Surrogate-model predictions

surrogate HSE gives Nb on Hf's site next to interstitial vanadium (V, which isn't a vacancy) in monoclinic HfO2 (P21/c) (remark: shallow levels aren't counted) a (2+/+) charge transition level above the VBM of 3.31 eV.